Estimated by a model fitted to DFT

| Compound | Method | Remark | Work of separation [J/m²] |
|---|---|---|---|
| orthorhombic GdAlO3(001) grown on antiperovskite Na3OCl(110) | ML-r2SCAN+rVV10 | - | 1.1 |
| Cmcm CaAg(111) on P63/mmc Hf(10-11) | ML-r2SCAN+rVV10 | - | 2.24 |
| cubic HfN(100) grown on cubic Mo3Si(100) | ML-r2SCAN+rVV10 | - | 3.04 |
| fcc Pd(111) grown on hexagonal YCu5(0001) | ML-r2SCAN+rVV10 | - | 4.41 |
| c-BN(110) grown on rock-salt LiF(100) | ML-r2SCAN+rVV10 | - | 0.44 |
| hexagonal Ru(0001) grown on cubic LaNi2(111) | ML-r2SCAN+rVV10 | - | 3.37 |
| cubic CuI(111)A grown on cubic Li2Se(111) | ML-r2SCAN+rVV10 | - | 0.55 |
| rhombohedral Pt3Te4(0001) grown on rhombohedral Ti2O3(0001) | ML-r2SCAN+rVV10 | - | 1.38 |
| monoclinic ZrTe3(10-1) grown on hexagonal MoN(10-11) | ML-r2SCAN+rVV10 | - | 1.75 |
| hexagonal MgB2(10-10) grown on hexagonal Mo2GaC(10-12) | ML-r2SCAN+rVV10 | - | 4.3 |
| cubic ErSb(100) grown on cation-ordered rock-salt Li3NbO4(100) | ML-r2SCAN+rVV10 | this method failed a lab check: work of separation | 0.7 |
| Zn(0001)/TaN-ended Ta2N(11−21) interface | ML-r2SCAN+rVV10 | this method has passed no lab check, and failed one on pairs that react | 2.56 |
| AuCu3-type TmIn3(100) grown on orthorhombic TiGe2(111) | ML-r2SCAN+rVV10 | - | 1.88 |
| tetragonal Nb3B2(111) grown on tetragonal Zr2Ni(110) | ML-r2SCAN+rVV10 | - | 4.54 |
| Fd-3m NdPt2(110) on R3c BiFeO3(11-20) | ML-r2SCAN+rVV10 | this method failed a lab check: work of separation | 3.09 |
| CsCl-type PrCd(100) grown on tetragonal YSi2(001) | ML-r2SCAN+rVV10 | - | 2.65 |
| bcc K(100) grown on antifluorite Ir2P(110) | ML-r2SCAN+rVV10 | - | 1.45 |
| I-43d Cu15Si4(110) on F-43m HoAuSn(110) | ML-r2SCAN+rVV10 | this method failed a lab check: work of separation | 2.5 |
| Au(001)/ReB2(11−20) interface | ML-r2SCAN+rVV10 | this method has passed no lab check, and failed one on pairs that react | 3.11 |
| hexagonal ZrNi3(0001) grown on cubic YIr2(111) | ML-r2SCAN+rVV10 | - | 4.24 |
| trigonal Ti3O(0001) grown on antifluorite Rh2P(111) | ML-r2SCAN+rVV10 | - | 4.5 |
| hexagonal Zr5Ge3(10-10) grown on tetragonal BaWO4(001) | ML-r2SCAN+rVV10 | this method failed a lab check: work of separation | 1.39 |
| tetragonal SnO2(101) grown on tetragonal Sr4P2O(101) | ML-r2SCAN+rVV10 | - | 1.74 |
| Fm-3m SrO(100) on Cmcm Gd3NbO7(010) | ML-r2SCAN+rVV10 | - | 0.92 |